A fitted model's guesses for possibly hypothetical materials:

When rhombohedral Cs2CdGeTeS3 (R-3, #148) is calculated with ML-hybrid DFT (HSE06), the high-frequency dielectric constant is 4.2.

We ran ML-DFT (LDA) on a cubic Nb3MgTe(100) slab (Pm-3m, #221) and found that its work function Φ is 4.0 eV.

When a tetragonal CaPt4In6(112) slab (I-42m, #121) is calculated with ML-DFT (r2SCAN), the work function Φ is 4.0 eV.

When a rhombohedral W4Co7Si(0001) slab (R-3m, #166) is calculated with ML-DFT (r2SCAN), the work function Φ is 4.8 eV.

When strontium replacing silver in tetragonal AgCuCdSiTe4 (I-4, #82) is calculated with ML-r2SCAN+rVV10 with HSE06 band edges (remark: further charges may be stable), the (+/0) charge transition level above the VBM is 1.1 eV.

When monoclinic Cs3Rb3Mo2H16 (Cc, #9) is calculated with ML-hybrid DFT (HSE06), the estimated E_g is 2.4 eV.

When an orthorhombic Ti2NiN(131) slab (Cmcm, #63) is calculated with ML-r2SCAN+D4, the specific surface energy is 2.2 J/m2.

When tetragonal Cd2TeS (I-42d, #122) (temperature: 300 K) is calculated with ML-r2SCAN+rVV10, the k_L (no isotope scattering) is 4 W/m-K.